Values estimated by a neural network for real and hypothetical materials (not simulated directly):

compound	space group	system	theory	E$_{form}$ [eV]
GaZn$_4$	R$\bar{3}$m	neutral missing gallium atom (VGa), Ga-rich	ML-r2SCAN	0.11
SnPdIrMg	F$\bar{4}$3m	neutral missing palladium atom (VPd), Pd-rich	ML-r2SCAN	0.43